Machine-learning estimates, not calculations

| formula | method | remark | work of separation [J/m²] |
|---|---|---|---|
| film of cubic lanthanum(100) on tetragonal hafnium dihydride (112) | surrogate r2SCAN+rVV10 | - | 2.2 |
| film of cubic yttrium dodecaboride (111) on cubic cobalt(111) | surrogate r2SCAN+rVV10 | - | 5.5 |
| I-42d CuAlTe2(110) on P3121 Te(10-10) | surrogate r2SCAN+rVV10 | - | 0.5 |
| P63/mmc Zr3Al3C5(0001) on Pm-3m SmRh(100) | surrogate r2SCAN+rVV10 | - | 3.7 |
| film of monoclinic tantalum diantimonide (001) on monoclinic ditellurium pentoxide (001) | surrogate r2SCAN+rVV10 | this method failed a lab check: work of separation | 2.6 |
| film of orthorhombic V3B4(110) on rhombohedral KHoS2(0001) | surrogate r2SCAN+rVV10 | this method failed a lab check: work of separation | 0.4 |
| film of orthorhombic Ir3Si4(100) on tetragonal praseodymium oxychloride (001) | surrogate r2SCAN+rVV10 | this method failed a lab check: work of separation | 0.5 |
| film of hexagonal ruthenium(10-11) on hexagonal Ta2GaC(0001) | surrogate r2SCAN+rVV10 | - | 6 |
| strontium(001)/TiO2-terminated cubic perovskite-type barium titanate (001) | surrogate r2SCAN+rVV10 | this method failed a lab check: a work of adhesion's change between two substrates | 2.2 |
| Pm-3m LuMg(100) on Fd-3m LaRh2(110) | surrogate r2SCAN+rVV10 | - | 4 |
| P63/mmc Er(0001) on P213 PtAl(111) | surrogate r2SCAN+rVV10 | - | 4.1 |
| I-43d Y2C3(100) on I-42d MgGeP2(001) | surrogate r2SCAN+rVV10 | this method failed a lab check: work of separation | 2.4 |
| I4/mmm NbGa3(001) on I4/mcm BaTe2(101) | surrogate r2SCAN+rVV10 | this method failed a lab check: work of separation | 1.3 |
| film of monoclinic neodymium diselenide (100) on cubic ruthenium diselenide (100) | surrogate r2SCAN+rVV10 | - | 1.2 |
| film of trigonal Co2AlSi2(11-20) on orthorhombic ruthenium diboride (001) | surrogate r2SCAN+rVV10 | - | 3.7 |
| Fm-3m Co(100) on Cmc21 Ca3Ti2O7(100) | surrogate r2SCAN+rVV10 | this method failed a lab check: work of separation | 1 |
| film of cubic lithium(110) on cubic SrMg(110) | surrogate r2SCAN+rVV10 | - | 1 |
| film of cubic actinium(111) on gallium selenide (0001) (P-6m2) | surrogate r2SCAN+rVV10 | this method failed a lab check: work of separation | 0.7 |
| film of orthorhombic Nb3B4(001) on monoclinic zinc metasilicate (100) | surrogate r2SCAN+rVV10 | this method failed a lab check: work of separation | 2.2 |
| film of tetragonal ruthenium dioxide (110) on cubic NbRuSb(110) | surrogate r2SCAN+rVV10 | this method failed a lab check: work of separation | 2.7 |
| film of cubic niobium carbide (100) on hexagonal rhodium monotelluride (10-10) | surrogate r2SCAN+rVV10 | - | 0.9 |
| Fm-3m Co2FeAl(110) on Pnma SrHfO3(010) | surrogate r2SCAN+rVV10 | this method failed a lab check: work of separation | 1.3 |
| P42/mnm RuO2(100) on P63/mmc BN(0001) | surrogate r2SCAN+rVV10 | this method failed a lab check: work of separation | 0.3 |
| film of hexagonal lutetium(0001) on cubic barium telluride (100) | surrogate r2SCAN+rVV10 | this method failed a lab check: work of separation | 1 |
| film of cubic potassium telluride (110) on orthorhombic calcium zirconate (010) | surrogate r2SCAN+rVV10 | - | 0.5 |
| film of hexagonal titanium(10-11) on hexagonal magnesium diboride (0001) | surrogate r2SCAN+rVV10 | - | 8 |
| film of tetragonal Ti5Te4(100) on orthorhombic dinickel silicide (001) | surrogate r2SCAN+rVV10 | - | 1.6 |
| Pnma SrCO3(101) on Pca21 ZrO2(100) | surrogate r2SCAN+rVV10 | - | 1.1 |
| film of tantalum nitride (10-10) (P-62m) on tetragonal dizirconium silicide (211) | surrogate r2SCAN+rVV10 | - | 4.3 |
| film of cubic cadmium selenide (110) on cubic strontium zirconate (110) | surrogate r2SCAN+rVV10 | - | 1.1 |
| P63/mmc Ta4AlC3(0001) on F-43m CdTe(111)A | surrogate r2SCAN+rVV10 | this method failed a lab check: work of separation | 2 |
| film of orthorhombic chromium tetraboride (101) on cubic yttrium nitride (100) | surrogate r2SCAN+rVV10 | this method failed a lab check: work of separation | 1.7 |